Surrogate-model predictions

ML-HSE06 run on Hf0.5Zr0.5O2 in hafnia's polar orthorhombic form, with Hf and Zr in alternate (001) planes, Ge_Hf-Lu_Hf complex (remark: shallow levels aren't counted) finished: thermodynamic +1/0 level above the valence band = 0.59 eV
ML-HSE06 run on wurtzite AlN (P63mc), Mn_i-Ni_i pair (remark: shallow levels aren't counted) finished: location of ε(0/-1) above the valence band edge = 5.34 eV